Estimated by a model fitted to DFT

We ran surrogate r²SCAN+rVV10 on the cubic BAs (110)/orthorhombic SrSnO<sub>3</sub> (001) interface and found that its ideal work of separation (W<sub>sep</sub>) is 2.2 J m⁻².
We ran surrogate r²SCAN+rVV10 on the tetragonal RbAlF<sub>4</sub> (100)/hexagonal AlN (10-10) interface and found that its ideal work of separation (W<sub>sep</sub>) is 1.24 J m⁻².
We ran surrogate r²SCAN+rVV10 on the orthorhombic Ag<sub>2</sub>GeO<sub>3</sub> (010)/tetragonal KInTe<sub>2</sub> (110) interface and found that its ideal work of separation (W<sub>sep</sub>) is 0.97 J m⁻².
We ran surrogate r²SCAN+rVV10 on I41md NbAs(101) on P63/mmc Zr(10-10) and found that its ideal work of separation (W<sub>sep</sub>) is 3.66 J m⁻².
When the InSe (0001) (P6<sub>3</sub>/mmc)/trigonal CaMg<sub>2</sub>Sb<sub>2</sub> (0001) interface is calculated with surrogate r²SCAN+rVV10, the ideal work of separation (W<sub>sep</sub>) is 0.32 J m⁻².
We ran surrogate r²SCAN+rVV10 on the marcasite-type NiSb<sub>2</sub> (010)/cubic ZrB<sub>12</sub> (100) interface and found that its ideal work of separation (W<sub>sep</sub>) is 1.5 J m⁻².
When Pm-3m FeNi3(110) on Fd-3m LiZn(110) is calculated with surrogate r²SCAN+rVV10, the ideal work of separation (W<sub>sep</sub>) is 3.18 J m⁻².
We ran surrogate r²SCAN+rVV10 on the tetragonal Sr<sub>4</sub>As<sub>2</sub>O (110)/orthorhombic Ag<sub>2</sub>BaSnS<sub>4</sub> (010) interface and found that its ideal work of separation (W<sub>sep</sub>) is 0.59 J m⁻².
We ran surrogate r²SCAN+rVV10 on the hexagonal YGa<sub>2</sub> (0001)/cubic ZrIr<sub>3</sub> (111) interface and found that its ideal work of separation (W<sub>sep</sub>) is 3.52 J m⁻².
When the bcc Mo (110)/monoclinic YTaO<sub>4</sub> (010) interface is calculated with surrogate r²SCAN+rVV10 (remark: this method failed a lab check: work of separation), the ideal work of separation (W<sub>sep</sub>) is 1.49 J m⁻².
When the cubic CdSe (100)/tetragonal Ba<sub>2</sub>ZrO<sub>4</sub> (001) interface is calculated with surrogate r²SCAN+rVV10, the ideal work of separation (W<sub>sep</sub>) is 0.87 J m⁻².
We ran surrogate r²SCAN+rVV10 on the CsCl-type SmRh (111)/tetragonal MoO<sub>2</sub> (100) interface and found that its ideal work of separation (W<sub>sep</sub>) is 2.61 J m⁻².